Crystal & Space group & Method & CBM effective mass [m_0] \\
\hline
Br3 Cl3 Er1 K3 & #5 & ML-r²SCAN+rVV10 & 2.3 \\
KPO3 & Pbcn & ML-r²SCAN & 0.5 \\
Cu1 Rb3 Te2 & #2 & ML-r²SCAN+rVV10 & 0.3 \\
Ga2 N3 Si1 & #31 & ML-r²SCAN & 0.5 \\
Cd1 Cs1 H5 K2 & #140 & ML-r²SCAN & 0.7 \\
C$_{11}$H$_{10}$N$_{4}$O & #41 & ML-r²SCAN+rVV10 & 5 \\
Au1 K3 Te1 & #63 & ML-r²SCAN & 0.5 \\
Ho5 O12 Sm3 & #230 & ML-r²SCAN & 0.6 \\
HgCl$_{2}$·3H$_{2}$O & #2 & ML-r²SCAN+rVV10 & 0.6 \\
ordered CaSnAs$_{1.5}$P$_{0.5}$ & #5 & ML-r²SCAN+rVV10 & 0.26 \\
C$_{14}$H$_{19}$BrO & #11 & ML-r²SCAN+rVV10 & 5 \\
F5 Na2 Nb1 & #62 & ML-r²SCAN+U & 24 \\
Fr1 H4 K3 & #12 & ML-r²SCAN+rVV10 & 0.5 \\
Ti2(PO4)2(SO4) & Cc & ML-r²SCAN & 12 \\
Ca2YCu2GaO7 & Ima2 & ML-r²SCAN & 1.1 \\
Al1 Ca2 F1 O3 & #129 & ML-r²SCAN & 0.6 \\